{"formula": "Tl2Sn(PO4)2", "sg": "P-3", "case": "Cr on Sn's site", "xc": "ML-r²SCAN with HSE06 band edges", "remark": "further charges may be stable", "acceptor level (0/-) above Ev [eV]": 2.0}
{"formula": "interface between a-La₀.₈Hf₀.₂O₁.₆ and Si₃Ge", "xc": "ML-r²SCAN with hybrid band edges", "remark": "a learned potential made the glass; this method failed a lab check", "electron barrier height [eV]": 2.1}
{"formula": "(010) NiGeS₃ surface", "sg": "Amm2, #38", "xc": "ML-r²SCAN+rVV10", "surface energy [J/m²]": 0.2}
{"formula": "Fe2Co5Pt", "sg": "Pbam", "case": "(100) surface", "xc": "ML-r2SCAN", "surface energy [J/m²]": 2.3}